Machine-learning estimates, not calculations

rhombohedral LaAlO3, Ca_La-Li_La pair by ML-predicted HSE06 (remark: shallow levels aren't counted) → +1/0 transition level relative to the CBM (downward) 4.94 eV
cubic InP in F-43m, interstitial Ni beside interstitial Cl by estimated HSE06 (remark: shallow levels aren't counted) → +1/0 transition level relative to the CBM (downward) 0.49 eV
bulk hexagonal BN, single Ga atom replacing B adjacent to Ga occupying one N site by ML-HSE06 (remark: shallow levels aren't counted) → depth of the +3/+2 level below the CBM 5.41 eV
tetragonal SrTiO3, single Nb atom replacing Sr paired with C on the O sublattice at nearest-neighbour distance by ML-estimated HSE06 (remark: shallow levels aren't counted) → +6/+5 transition level relative to the CBM (downward) 1.03 eV
bixbyite In2O3, Ga in place of one O atom next to a La_In substitution by surrogate HSE06 (remark: shallow levels aren't counted) → transition level below conduction band (+5/+3) 1.28 eV
α-quartz SiO2 in P3221, Sn on the Si sublattice directly beside a single Be interstitial by ML-predicted HSE06 (remark: shallow levels aren't counted) → ε(+2/+1) measured down from the conduction band edge 4.55 eV
anatase TiO2, Cl-on-O substitution immediately neighbouring substitutional Al on the Ti site by estimated HSE06 (remark: shallow levels aren't counted) → transition level below conduction band (+6/+2) 2.73 eV
HfO2 in Pca21, Zr on Hf's site next to interstitial vanadium (V, which isn't a vacancy) by ML-estimated HSE (remark: shallow levels aren't counted) → transition level below conduction band (0/-1) 1.22 eV
alpha-Ge, single F interstitial paired with interstitial Ge at nearest-neighbour distance by estimated HSE06 (remark: shallow levels aren't counted) → transition level below conduction band (+1/-1) 0.05 eV
silicon, Fe occupying one Si site immediately neighbouring the S-on-Si substitution by ML-HSE06 (remark: shallow levels aren't counted) → E_C − ε(+1/0) 0.36 eV
bixbyite Y2O3, substitutional Y on the O site adjacent to Zr substituting for Y by ML-predicted HSE06 (remark: shallow levels aren't counted) → CBM-referenced depth of ε(+1/0) 1.94 eV